# Surrogate-model predictions for known or invented materials

When monoclinic PbCu2(TeO3)2Cl2 [P21, monoclinic] is calculated with ML-r2SCAN, the shear modulus of elasticity is 23.1 GPa.
When amorphous Hf43La30Zr21Mg6 oxide is calculated with ML-r2SCAN+rVV10 (remark: a learned potential made the glass), the volumetric mass density is 7.31 g/cm³.
We ran ML-r2SCAN+rVV10 on cubic MgCd7Te8 [F-43m, cubic] and found that its incompressibility is 41.6 GPa.
When a-Al-Hf-O-N (cation ratio Al:Hf = 55:45, N/(N+O) = 0.48) is calculated with ML-r2SCAN (remark: a learned potential made the glass), the static relative permittivity is 16.0.
When triclinic Zn3Ag6Sn3PoS14 [P-1, triclinic] is calculated with ML-r2SCAN+rVV10, the εs is 12.3.
When tetragonal BaMg9Al2 [I41/amd, tetragonal] is calculated with ML-r2SCAN, the plasma frequency ωp is 2.98 eV.
When monoclinic Mg4WN [C2/m, monoclinic] is calculated with ML-PBEsol, the shear modulus of elasticity is 41.0 GPa.
When an amorphous SiO2–HfO2 dielectric stack incorporating a layer of Ba–Sr–O with cation fractions of 75% Ba and 25% Sr is calculated with ML-r2SCAN (remark: a learned potential made the glass; this method failed a lab check; the HfO2 is largely crystalline), the change in threshold voltage is -1.325 V.
When Pbam Bi2Al4O9(100) on top of Fm-3m PbS(110) is calculated with ML-r2SCAN+rVV10 with HSE06 band edges, the valence band offset of Bi2Al4O9 with respect to PbS is -2.25 eV.
We ran ML-r2SCAN on crystalline Ti3YN4 on amorphous HfO2 (remark: a learned potential made the glass; this method failed a lab check) and found that its EWF is 3.54 eV.
When MoO2Cl2 (2L) is calculated with ML-r2SCAN+rVV10 (remark: this method failed a lab check), the reversible work of separation per unit interface area is 0.199 J/m^2.
When monoclinic Ca2Mg3ZnN4 [C2, monoclinic] (temperature: 300) is calculated with ML-r2SCAN, the average lattice thermal conductivity κL at 300 K without isotope scattering (Boltzmann transport equation, r2SCAN) is 5.4 W/m-K.